Surrogate-model predictions

## Fm$\bar{3}$m Pt(100)/C2/m Nb$_{2}$Se(100)
ML-predicted r²SCAN+rVV10 results
work of separation: 3.63 J/m²

## P$\bar{6}$m2 LiPd(10$\bar{1}$0)/P4/nmm PbClF(001)
ML-predicted r²SCAN+rVV10 results
remark: this method failed a lab check: work of separation
work of separation: 0.88 J/m²

## P2$_{1}$/c MoO$_{2}$(10$\bar{1}$)/P6$_{3}$mc MoN(11$\bar{2}$0)
ML-predicted r²SCAN+rVV10 results
work of separation: 2.84 J/m²

## Pbcn Mo$_{2}$C(101)/P6$_{3}$/mmc PdTe(0001)
ML-predicted r²SCAN+rVV10 results
work of separation: 3.08 J/m²